Machine-learning estimates for real and hypothetical materials (not calculations)

formula, symmetry, case, functional, remark, result
amorphous Nb62Ti26Ga12 oxide, -, -, ML-r2SCAN+rVV10, a learned potential made the glass, E 81 GPa
Hf3P2, Pnma, "Hf and P on each other's sites, charge: 0", ML-r2SCAN, -, ΔE for site exchange of a nearby atom pair 5.49 eV
Mg₂PoS, No. 122, -, ML-r2SCAN+rVV10, -, incompressibility 44.2 GPa
amorphous Si₀.₅₉Al₀.₄₁O₁.₃₂₈N₀.₃₁₁, -, -, ML-r2SCAN, a learned potential made the glass, ε_s 6.39
Al0.6875Ga0.3125Sb/In0.875Al0.125Sb on CdSe0.6875Te0.3125(110), -, -, ML-HSE06 with spin–orbit coupling, this method failed a lab check, barrier height for electrons going from Al₀.₆₈₇₅Ga₀.₃₁₂₅Sb to In₀.₈₇₅Al₀.₁₂₅Sb -0.43 eV
Sn (100) in contact with NaTaO₃ (010), -, -, ML-r2SCAN+rVV10 with HSE06 band edges, -, E_c − E_F at the interface 0.43 eV
Sr3GeO5, P4/ncc, -, ML-PBEsol, -, formation energy from the elements -2.63 eV/atom
Ir (100)/monolayer MoSe₂ contact, -, -, ML-r2SCAN+rVV10 with HSE06 band edges, this method failed a lab check, E_c − E_F at the interface 0.93 eV